# Values estimated by a neural network for real and hypothetical materials (not calculations)

| Formula | Space group | Functional | Remark | Result |
|---|---|---|---|---|
| V2Mo2C3 | C2/m | ML-r2SCAN | - | bulk modulus 260 GPa |
| CrB(010) [Cmcm]/Pr2O3(01-11) [P-3m1] interface | - | ML-r2SCAN+rVV10 with HSE06 band edges | this method failed a lab check; 4f levels left out | electron barrier 1.67 eV |
| amorphous tin titanium zinc oxide (Sn0.72Ti0.16Zn0.12O1.88) | - | ML-r2SCAN | a learned potential made the glass | static dielectric constant 16.0 |
| amorphous Se-Si-Ge-As (18 at.% Si, 14 at.% Ge and 6 at.% As, balance Se) | - | ML-r2SCAN+D3 | a learned potential made the glass | predicted gap without tail states 1.95 eV |
| a-HfO2/Sc3Mg interface | - | ML-r2SCAN | a learned potential made the glass | unrelaxed work of separation 3.70 J/m² |
| amorphous SiAlScON (29.8 at.% Si, 3.5 at.% Al, 2.1 at.% Sc, 57.4 at.% O and 7.1 at.% N) | - | ML-r2SCAN | a learned potential made the glass | predicted gap with tail states 3.81 eV |
| Cu(100)/1L HfSe2 | - | ML-r2SCAN+rVV10 | - | unrelaxed work of separation 0.94 J/m² |
| Cu2MgSiS4(010) [Pmn2_1]/Ba2ZrO4(001) [I4/mmm] | - | ML-r2SCAN+rVV10 | this method failed a lab check | work of separation 0.57 J/m² |